Crystal, Functional, Remark, n-type Schottky barrier height [eV]
monolayer ZrS2/Ag(100) interface, ML-r2SCAN+rVV10 with HSE06 band edges, this method failed a lab check, 0.31
monolayer Bi2Te3/1T-TaS2 interface, ML-r2SCAN+rVV10 with HSE06 band edges, this method failed a lab check, 0.06
monolayer ZrNCl on TaN(110), ML-r2SCAN+rVV10 with HSE06 band edges, this method failed a lab check, -0.21
monolayer α-In2Se3 (tetrahedral In down)/TiS2 interface, ML-r2SCAN+rVV10 with HSE06 band edges, this method failed a lab check, 1.35
monolayer WSi2N4/HfN(100) interface, ML-r2SCAN+rVV10 with HSE06 band edges, this method failed a lab check, -0.02
monolayer Bi2Se3/Ag(110) interface, ML-r2SCAN+rVV10 with HSE06 band edges, this method failed a lab check, -0.89
monolayer HfS2/Pb(111) interface, ML-r2SCAN+rVV10 with HSE06 band edges, this method failed a lab check, 0.25
monolayer WSi2N4/RhTe2 interface, ML-r2SCAN+rVV10 with HSE06 band edges, this method failed a lab check, 2.03
monolayer InSe on NiSi2(111), ML-r2SCAN+rVV10 with HSE06 band edges, this method failed a lab check, 0.48
monolayer HfSe2 on Pt(100), ML-r2SCAN+rVV10 with HSE06 band edges, this method failed a lab check, 0.49
monolayer SnO/As(0001) interface, ML-r2SCAN+rVV10 with HSE06 band edges, this method failed a lab check, 2.04
monolayer SnS/Ni(111) interface, ML-r2SCAN+rVV10 with HSE06 band edges, this method failed a lab check, 0.77
monolayer SnSe2 on Cr(110), ML-r2SCAN+rVV10 with HSE06 band edges, this method failed a lab check, 0.53
monolayer MoSe2 on PdTe2, ML-r2SCAN+rVV10 with HSE06 band edges, this method failed a lab check, 0.92
monolayer HfS2/Td-WTe2 interface, ML-r2SCAN+rVV10 with HSE06 band edges, this method failed a lab check, 0.24
monolayer WS2/VS2 interface, ML-r2SCAN+rVV10 with HSE06 band edges, this method failed a lab check, 1.66
monolayer PbI2/Mg(0001) interface, ML-r2SCAN+rVV10 with HSE06 band edges, this method failed a lab check, -0.28
monolayer WSi2N4/TiTe2 interface, ML-r2SCAN+rVV10 with HSE06 band edges, this method failed a lab check, 2.00
monolayer GaSe/TiC(100) interface, ML-r2SCAN+rVV10 with HSE06 band edges, this method failed a lab check, 1.04
monolayer PdS2/ZrSiS interface, ML-r2SCAN+rVV10 with HSE06 band edges, this method failed a lab check, 0.83
monolayer GaS/Re(10-10) interface, ML-r2SCAN+rVV10 with HSE06 band edges, this method failed a lab check, 0.89
monolayer WSi2N4/NbS2 interface, ML-r2SCAN+rVV10 with HSE06 band edges, this method failed a lab check, 2.39
monolayer MoSi2N4 on Co(0001), ML-r2SCAN+rVV10 with HSE06 band edges, this method failed a lab check, 0.40
monolayer WS2/ZrSiSe interface, ML-r2SCAN+rVV10 with HSE06 band edges, this method failed a lab check, 1.16